Estimated by a model fitted to DFT

When tetragonal TiAl(110) deposited on orthorhombic LaInO3(100) is calculated with estimated r2SCAN+rVV10 (remark: this method failed a lab check: work of separation), the ideal work of separation is 2.3 J m⁻². We ran estimated r2SCAN+rVV10 on fcc Ag(110) deposited on tetragonal RbN3(100) (remark: this method failed a lab check: work of separation) and found that its ideal work of separation is 0.5 J m⁻². When Fm-3m ScSe(100) on Cmcm CrB(010) is calculated with estimated r2SCAN+rVV10, the ideal work of separation is 2.3 J m⁻². We ran estimated r2SCAN+rVV10 on P63/mmc Mo2GaC(0001) on P63mc CdS(0001)A (remark: this method failed a lab check: work of separation) and found that its ideal work of separation is 2.7 J m⁻².